formula & space group & functional & static dielectric constant \\
\hline
CsAlF4 (cesium tetrafluoroaluminate) & P-62m, #189 & ML-r2SCAN meta-GGA & 5.95 \\
Cs2Co3V2O10H2 & C2/m, #12 & ML-r2SCAN+U and HSE06 & 8.0 \\